Properties predicted by machine learning for materials that may not exist (not first-principles results).

Ta3SeIBr6 (P3m1, No. 156) / ML-r2SCAN+rVV10 / predicted direct band gap 0.98 eV
Tl6WSe12 (C2/c) / ML-HSE06 hybrid DFT / predicted direct band gap 1.00 eV
NiAl2MgF10 (P-1, No. 2) / ML-r2SCAN meta-GGA / predicted direct band gap 4.06 eV
GaBa2O3 (P21/c, No. 14) / ML-r2SCAN meta-GGA / predicted direct band gap 2.72 eV
NpScAcO6 (R32, No. 155) / ML-r2SCAN+U / predicted direct band gap 2.54 eV
TiLi3KS4 (P-1, No. 2) / ML-HSEsol / predicted direct band gap 3.62 eV
InTlSi7Te12 (P1, No. 1) / ML-HSE06 hybrid DFT / predicted direct band gap 2.00 eV
GeSe3 (Cmce, No. 64) / ML-r2SCAN+rVV10 / predicted direct band gap 1.02 eV
B12Te15N2 (R32, No. 155) / ML-HSE06 hybrid DFT / predicted direct band gap 1.47 eV
CsAlSb2 (Cmme) / ML-r2SCAN+rVV10 / predicted direct band gap 0.81 eV
Ba2PrSbO6 (R-3) / ML-HSE06 hybrid DFT (remark: 4f levels left out) / predicted direct band gap 5.90 eV
NiMg5Y2O9 (Aem2, No. 39) / ML-r2SCAN+U / predicted direct band gap 3.31 eV